Surrogate-model predictions for known or invented materials.

Ca4PuBr5 in Cmmm by ML-r2SCAN+rVV10 => cohesive energy 3.74 eV/atom
CaBi5Sb5H12C16S2 in P-1 by ML-r2SCAN+rVV10 => cohesive energy 4.65 eV/atom
Zr3Rh2Mg in P4/mmm by ML-r²SCAN => cohesive energy 5.48 eV/atom
RbLiTcCl<sub>6</sub> in P-31c by ML-r2SCAN+rVV10 => cohesive energy 3.48 eV/atom
SrZnOSe in I41/a by ML-r²SCAN => cohesive energy 4.13 eV/atom
Pt<sub>2</sub>B in C2 by ML-r²SCAN => cohesive energy 6.12 eV/atom
CaSi<sub>6</sub>Sb<sub>3</sub>H<sub>2</sub> in P4mm by ML-r²SCAN => cohesive energy 3.54 eV/atom
Sr<sub>5</sub>Ag<sub>4</sub>Zn in P4/mmm by ML-r²SCAN => cohesive energy 2.40 eV/atom
Sc2Cr4Al3C3 in C2/c by ML-r²SCAN => cohesive energy 5.03 eV/atom
La<sub>8</sub>CoRh in I4/m by ML-r²SCAN => cohesive energy 4.33 eV/atom
Na<sub>2</sub>Pb<sub>2</sub>SnS<sub>6</sub> in C2/m by ML-r2SCAN+rVV10 => cohesive energy 3.46 eV/atom
AgCd<sub>2</sub>Te<sub>2</sub>I in Cmc2<sub>1</sub> by ML-r²SCAN => cohesive energy 2.23 eV/atom
Zr3Au4 in I4/mmm by ML-r²SCAN => cohesive energy 5.07 eV/atom
LuNb18Pd5Au3 in P63/mcm by ML-r²SCAN => cohesive energy 5.81 eV/atom
TaNbMoO<sub>7</sub> in C2/m by ML-r2SCAN+rVV10 => cohesive energy 6.81 eV/atom
K<sub>3</sub>PdHS<sub>2</sub>O<sub>6</sub>Cl<sub>2</sub> in Cmc2<sub>1</sub> by ML-r²SCAN => cohesive energy 3.93 eV/atom